Estimated by a model fitted to DFT

monoclinic HfO2 (space group P21/c), sulfur at an oxygen site beside a Fe_Hf substitution; ML-HSE06 (remark: shallow levels aren't counted); ε(+2/+1) above the valence band maximum 1.94 eV
beta-SiC, B incorporated on the C sublattice complexed with an interstitial vanadium atom; ML-estimated HSE06 (remark: shallow levels aren't counted); transition level above valence band (+2/+1) 1.18 eV
diamond cubic Si (space group Fd-3m), Cr_i defect as a nearest neighbour of the S-on-Si substitution; ML-HSE06 (remark: shallow levels aren't counted); ε(+1/0) above the valence band maximum 0.97 eV
A-type La2O3, Si occupying one O site with Te occupying one O site as its nearest neighbour; ML-HSE06 (remark: shallow levels aren't counted); -1/-2 level relative to the VBM 3.94 eV